Surrogate-model predictions

When LaTe(100) covered by Cd(10-10) is calculated with ML-predicted r²SCAN+rVV10, the work of separation W_sep is 1.03 J m-2.
When LaFeO3(100) covered by Rb3AuO(110) is calculated with ML-predicted r²SCAN+rVV10, the work of separation W_sep is 0.88 J m-2.
We ran ML-predicted r²SCAN+rVV10 on Pm-3m ScAl3(111) on R-3m SnSb2Te4(0001) (remark: this method failed a lab check: work of separation) and found that its work of separation W_sep is 0.84 J m-2.
We ran ML-predicted r²SCAN+rVV10 on R-3m LiPb(11-20) on P63mc CdSe(11-20) (remark: this method failed a lab check: work of separation) and found that its work of separation W_sep is 0.56 J m-2.
We ran ML-predicted r²SCAN+rVV10 on Hf5Te4(100) covered by TiC(100) and found that its work of separation W_sep is 0.73 J m-2.
We ran ML-predicted r²SCAN+rVV10 on CoGe2(110) covered by ZrGe(001) and found that its work of separation W_sep is 2.58 J m-2.
When Hf5Al3N(10-10) covered by TiAl(101) is calculated with ML-predicted r²SCAN+rVV10, the work of separation W_sep is 3.12 J m-2.
When I4/mcm V5Si3(100) on Fm-3m AgBr(100) is calculated with ML-predicted r²SCAN+rVV10 (remark: this method failed a lab check: work of separation), the work of separation W_sep is 1.92 J m-2.
We ran ML-predicted r²SCAN+rVV10 on NbAs(101) covered by W2C(101) and found that its work of separation W_sep is 3.99 J m-2.
We ran ML-predicted r²SCAN+rVV10 on Sr3Sn2O7(100) covered by TiSi2(010) (Fddd) (remark: this method failed a lab check: work of separation) and found that its work of separation W_sep is 1.41 J m-2.
We ran ML-predicted r²SCAN+rVV10 on TeO3(0001) covered by MoSe2(0001) and found that its work of separation W_sep is 0.58 J m-2.
When Cmcm YGe(010) on Ibam Ba2ZnBi2(110) is calculated with ML-predicted r²SCAN+rVV10 (remark: this method failed a lab check: work of separation), the work of separation W_sep is 0.77 J m-2.